Machine-learning estimates, not calculations

ML-r²SCAN+rVV10 run on indium fluoride (10-14) on top of neodymium nitride (100) finished: interfacial work of separation = 2.3 J m⁻²
ML-r²SCAN+rVV10 run on Cu3Al(001) on top of copper aluminum diselenide (110) (remark: this method failed a lab check: work of separation) finished: interfacial work of separation = 1.1 J m⁻²
ML-r²SCAN+rVV10 run on platinum ditelluride (0001) on top of titanium trialuminide (101) finished: interfacial work of separation = 1.5 J m⁻²
ML-r²SCAN+rVV10 run on nickel nitride (10-11) on top of palladium(100) finished: interfacial work of separation = 3.8 J m⁻²
ML-r²SCAN+rVV10 run on zirconium silicon sulfide (001) on top of ZnO2H2(001) (remark: this method failed a lab check: work of separation) finished: interfacial work of separation = 0.8 J m⁻²
ML-r²SCAN+rVV10 run on SrTiN2(001) on top of NbRuSb(100) finished: interfacial work of separation = 1.2 J m⁻²
ML-r²SCAN+rVV10 run on I41md TaP(001) on P63/mmc WSe2(0001) (remark: this method failed a lab check: work of separation) finished: interfacial work of separation = 1.6 J m⁻²
ML-r²SCAN+rVV10 run on ruthenium aluminide (100) on top of copper antimony disulfide (001) (remark: this method failed a lab check: work of separation) finished: interfacial work of separation = 3.5 J m⁻²
ML-r²SCAN+rVV10 run on copper monotelluride (001) on top of indium borate (10-14) (remark: this method failed a lab check: work of separation) finished: interfacial work of separation = 0.4 J m⁻²
ML-r²SCAN+rVV10 run on Fm-3m Au(100) on P-3m1 CaMg2Sb2(0001) (remark: this method failed a lab check: work of separation) finished: interfacial work of separation = 1.5 J m⁻²
ML-r²SCAN+rVV10 run on manganese(II) fluoride (100) on top of ScAlN2(010) [wurtzite (10-10)] finished: interfacial work of separation = 2.3 J m⁻²
ML-r²SCAN+rVV10 run on Cmcm YGe(010) on P6/mmm TaB2(10-11) finished: interfacial work of separation = 2.7 J m⁻²
ML-r²SCAN+rVV10 run on gold(100) on top of magnesium hydride (100) (remark: this method failed a lab check: work of separation) finished: interfacial work of separation = 1.5 J m⁻²
ML-r²SCAN+rVV10 run on NbRh3(110) on top of potassium bismuthide (0001) (remark: this method failed a lab check: work of separation) finished: interfacial work of separation = 1.6 J m⁻²
ML-r²SCAN+rVV10 run on R3m NiS(11-20) on Cmcm YSi(001) finished: interfacial work of separation = 2.4 J m⁻²
ML-r²SCAN+rVV10 run on molybdenum phosphide (10-11) on top of magnesium diboride (10-11) finished: interfacial work of separation = 3 J m⁻²